Learned estimates of DFT results for real and hypothetical materials (not calculations).

formula & space group & method & interband ε$_2$ at 1.5 eV \\
\hline
monoclinic La$_5$Pt$_2$Ge$_5$ & C2/m & ML-DFT (r2SCAN) & 19.6 \\
rhombohedral Al$_{18}$FeTc$_3$Rh$_2$ & R3m & ML-DFT (r2SCAN) & 20.0 \\
tetragonal CaMg$_8$Al$_4$ & I4/mmm & ML-DFT (r2SCAN) & 37.6 \\
rhombohedral DyMo$_6$Pd$_8$ & R$\bar{3}$ & ML-DFT (r2SCAN) & 37.2 \\